Properties predicted by machine learning for real and hypothetical materials (not first-principles results).

ML-r2SCAN with hybrid band edges predicts that the Y0.7Al0.3O1.5/Ga2AsSb interface (remark: a learned potential made the glass; this method failed a lab check) has a conduction band offset (Y0.7Al0.3O1.5 minus Ga2AsSb) of 2.49 eV. ML-HSE06 with spin–orbit coupling predicts that the Al0.6875Ga0.3125Sb/Al0.4375Ga0.5625Sb heterojunction grown on GaSb(001) (remark: this method failed a lab check) has a conduction-band edge of Al0.4375Ga0.5625Sb above that of Al0.6875Ga0.3125Sb of -0.09 eV. ML-r2SCAN meta-GGA predicts that the Rb2BeSiO4 (111) surface [F-43m] has an ionization potential of 3.43 eV. ML-r2SCAN meta-GGA gives AgCu2MgO2(SeO4)2 [P1] a bulk modulus B of 50.0 GPa. ML-r2SCAN, averaged at 300 K, over all directions gives Ba4Bi2S9 [P-3c1] a direction-averaged hole mass of 3.00 mₑ. an ML model of a learned potential predicts that a-LaAlSiOx (La:Al:Si = 55:39:6) has a mass density (ρ) of 4.93 g/cc. ML-RPBE predicts that the (111) surface of CrB [Cmcm] has a RPBE E_ad(OOH) of 2.84 eV. ML-HSE06 hybrid DFT predicts that substitutional In on the Si site (In_Si) in Cu2SiTe3 [Cc] (remark: further charges may be stable) has an acceptor ionization energy (-/0) of 0.01 eV. ML-r2SCAN with HSE06 band edges predicts that the 6H-SiC (000-1)–zirconium monoarsenide interface (remark: this method failed a lab check) has an n-type barrier height of 1.08 eV. ML-r2SCAN+rVV10 gives SrCuSe2 [P4mm] a bare plasma frequency ω_pl of 3.48 eV. ML-r2SCAN meta-GGA predicts that Fe15Al32 [P4/mmm] has a formation energy per atom of -0.23 eV per atom. ML-vdW-DF-cx gives CaSe2 [P4/nmm] an estimated band gap of 0.00 eV. ML-r2SCAN with hybrid band edges gives the Sr0.6Hf0.4O1.02N0.25/gallium nitride interface (remark: a learned potential made the glass; this method failed a lab check) a conduction band offset (Sr0.6Hf0.4O1.02N0.25 minus GaN) of 1.34 eV. ML-r2SCAN with HSE06 band edges gives an O vacancy (V_O) in CdGeO3 [R-3] (in the growth that favours it most) (remark: further charges may be stable) a midgap formation energy of -0.32 eV. ML-r2SCAN meta-GGA gives BaNb(PO4)2 [C2/m] (remark: without LO-TO splitting) a highest phonon wavenumber at q = 0 (without LO–TO splitting) of 1178 cm^-1. ML-r2SCAN meta-GGA predicts that the SiGe (110)–Y2In interface has a γ_int of -0.81 J/m². ML-r2SCAN meta-GGA predicts that PdTi on amorphous Al2O3 with 4.5 O/nm² between them (remark: a learned potential made the glass; this method failed a lab check) has an effective work function (EWF) of 4.26 eV. ML-r2SCAN+rVV10 gives Cr/Pd site exchange in PdCr2Se4 [Fd-3m] (charge: 0) an E_f (close antisite pair) of 0.42 eV. ML-HSE06 with spin-orbit coupling where it matters, averaged at 300 K, over all directions predicts that Cu3TaSeS3 [P21] has an average hole effective mass (HSE06) of 1.09 mₑ. ML-r2SCAN meta-GGA predicts that the CaPdGa2 (100) surface [Cmcm] has a surface energy per unit area of 1.16 J/m². ML-r2SCAN meta-GGA predicts that a substitutional Sb impurity (Sb_Ge) in Ge [Fd-3m] (remark: further charges may be stable) has a charge-state transition level (0/+) referenced to the VBM of 0.87 eV. ML-r2SCAN meta-GGA predicts that hafnium oxide with a CdRu overlayer, with 7 O/nm² at the interface (remark: a learned potential made the glass; this method failed a lab check) has an effective work function (EWF) of 4.85 eV. ML-r2SCAN meta-GGA predicts that SeSn4 [I4/mmm] has a bare plasma frequency ω_pl of 6.34 eV. ML-r2SCAN+rVV10 predicts that Pa2SnSe6 [C2/c] has an electron band mass of 13.6 mₑ.